* non-crystalline Zr₁₈.₆Ge₁₁.₂Ca₅.₃O₆₄.₉: ML-r2SCAN+rVV10 (remark: a learned potential made the glass) Young's modulus of elasticity 104 GPa
* Nb(110)/1L-Bi₂Te₃: ML-r2SCAN+rVV10 unrelaxed work of separation W_sep 3.5 J m⁻²
* strontium magnesium fluoride (SrMgF₄) (#111): ML-GW (G₀W₀@r2SCAN) estimated energy band gap 11.1 eV
* Lu6TaAu2Si8 (C2/m): ML-r2SCAN bulk modulus K 113 GPa